Surrogate-model predictions

formula, functional, remark, work of separation [J/m²]
hexagonal Hf(10-11)/bcc Li(111) interface, ML-estimated r2SCAN+rVV10, -, 1.8
orthorhombic RuB2(001)/trigonal Ti2O(01-11) interface, ML-estimated r2SCAN+rVV10, -, 4.22
P-6m2 LiPd(10-11) on Fd-3m NdPt2(110), ML-estimated r2SCAN+rVV10, -, 2.55
hexagonal Hf(10-10)/orthorhombic ZrGe2(021) interface, ML-estimated r2SCAN+rVV10, -, 3.3
interface between CoAl(110) and NiGe(011), ML-estimated r2SCAN+rVV10, "this method has passed no lab check, and failed one on pairs that react", 2.65
P63/mmc Tm(10-10) on Pm-3m CoGa(111), ML-estimated r2SCAN+rVV10, -, 4.09
monoclinic Ni5Ge3(100)/cubic NaCl(110) interface, ML-estimated r2SCAN+rVV10, this method failed a lab check: work of separation, 0.72
cubic ScPd3(110)/cubic BP(110) interface, ML-estimated r2SCAN+rVV10, this method failed a lab check: work of separation, 2.67
cubic Mo3Ge(100)/rhombohedral Al2O3(01-12) interface, ML-estimated r2SCAN+rVV10, this method failed a lab check: work of separation, 1.79
P213 RuSi(110) on I-42d AgInS2(110), ML-estimated r2SCAN+rVV10, -, 1.61
Pnma ZrPtGe(100) on Pm-3m ZrIr3(100), ML-estimated r2SCAN+rVV10, -, 5.47
tetragonal InGaP2(100) [zincblende (110)]/hexagonal PbI2(0001) interface, ML-estimated r2SCAN+rVV10, -, 0.21